Estimates, from a fitted model

# ML-estimated band gap energy [eV]; ML-estimated volume per atom [Å³]; ML-estimated coefficient of thermal conductivity [W/mK]
Tl2PdS8 = 1.65, 24, 1.37
Hg0.47Cd0.53Te = 0.41, 34, 1.21
Ti2P2O7 = 2.55, 12.5, 3.94
MnBi2Se2Br3O7 = 2.61, 19.1, 0.92
Li2Te0.7S0.3WO6 = 4.13, 12.2, 1.37
TeBr4 = 2.41, 35, 0.54
Na2SnS3 = 2.73, 25, 1.54
CdSiAg2S4 = 2.72, 22, 0.56
Ir0.67S1.97Se0.03 = 1.60, 16.6, 9.7
Na1.5Li1.5PS2Se2 = 2.99, 22, 1.02
Tc0.85Re0.15O2 = 0.47, 10.7, 10.0
Rb0.06Cs1.94YHCl6 = 6.84, 31, 0.67
AlAg0.92Cu0.08Se2 = 2.62, 24, 0.73
Al0.8Ga1.2O3 (No. 12) = 5.49, 10.0, 12.7
VCd0.12Zn1.88BiO6 (No. 2) = 2.46, 13.2, 1.52
CoO2(SAs)2 = 2.04, 18.1, 2.25
TbAgS2 = 2.24, 22, 0.98
Te0.05AsS0.95 = 2.08, 25, 1.24
Li2Ti3P0.8As0.2O8 (No. 2) = 2.88, 11.0, 2.30
BaCaSO = 3.91, 22, 2.64
CuPt(CN)4 = 3.37, 17.7, 3.55
Cd0.2Ga0.9Sb0.8Te0.1 = 0.69, 29, 4.10
Ba2.8Co4.2Sn5S15 = 1.28, 23, 0.83
Cs2GaInS4 = 3.50, 31, 1.06